## titanium disulphide (#187)
ML-r2SCAN shifted to the HSE06 gap results
n (E ∥ c, λ = 589 nm): 3.2

## MnFeTl2O6 (#81)
ML-r2SCAN+U results
FM stabilisation energy against the most favourable competing order: -73 meV per magnetic atom